Calculated results with some random noise added

compound & space group & case & method & binding energy (positive if they attract) (Sr_Hf(-2) + Sr_Hf(0) → Sr_Hf–Sr_Hf(-2)) [eV] \\
\hline
orthorhombic HfO$_2$ & Pca2$_1$ & complex of Sr on the Hf site and Sr on the Hf site & approximate DFT-HSE06 & 0.31 \\